Within ML-HSE06 + spin-orbit coupling, the interface of InₓGa₁₋ₓAs (x = 0.625) with AlAs₁₋ₓSbₓ (x = 0.8125) grown on InP₀.₇₅Sb₀.₂₅(001) (remark: this method failed a lab check) is found to have a ΔEv (In₀.₆₂₅Ga₀.₃₇₅As relative to AlAs₀.₁₈₇₅Sb₀.₈₁₂₅) of 0.0 eV.